Machine-learning estimates, not calculations

{"compound": "film of rhombohedral MgTiO₃(0001) on SiO₂(101) (P4₁2₁2)", "method": "estimated r2SCAN+rVV10", "work of interfacial separation [J/m2]": 2.31}
{"compound": "Fm-3m Rb2Se(110) on Fm-3m CdF2(110)", "method": "estimated r2SCAN+rVV10", "work of interfacial separation [J/m2]": 1.05}
{"compound": "film of rhombohedral Bi(011̄2) on trigonal SiO₂(101̄0)", "method": "estimated r2SCAN+rVV10", "remark": "this method failed a lab check: work of separation", "work of interfacial separation [J/m2]": 1.25}
{"compound": "film of cubic LuPd(111) on hexagonal ScTe(101̄0)", "method": "estimated r2SCAN+rVV10", "work of interfacial separation [J/m2]": 1.08}